| crystal | space group | theory | strongest infrared line's intensity [km/mol] |
|---|---|---|---|
| LiVSe3 | P-1 | ML-r²SCAN+U and HSE06 | 457 |
| vanadium pentachloride | C2/c | ML-r²SCAN+rVV10 and r²SCAN | 725 |
| NaZnSn3P7 | C2/m | ML-r²SCAN | 428 |
| K3ZnB5O10 | P21/c | ML-r²SCAN | 1981 |
| MgAs2 | C2/c | ML-r²SCAN | 124 |
| Ba2CuSi2O7 | P-421m | ML-r²SCAN and HSE06 | 2244 |
| AgCoS2 | R-3m | ML-r²SCAN | 41 |
| Sr6YRh(LaO3)6 | R-3 | ML-r²SCAN | 4258 |
| Sr2GdNbO6 | I4/m | ML-r²SCAN and HSE06 | 2972 |
| Rb5Pr2Zr4O8F11 | P-1 | ML-r²SCAN | 3072 |
| MnIn2Te2S2 | P1 | ML-r²SCAN+rVV10 and PBEsol+U | 380 |
| MgNiO2 | Pna21 | ML-r²SCAN | 428 |
| Ca2CrSnO6 | I4/mmm | ML-r²SCAN+U and PBEsol+U | 2955 |
| Sr2GeO3F2 | I4/m | ML-r²SCAN | 671 |
| TlCr2S3 | P21/m | ML-r²SCAN and HSE06 | 493 |
| SrPdF6 | R-3 | ML-r²SCAN | 823 |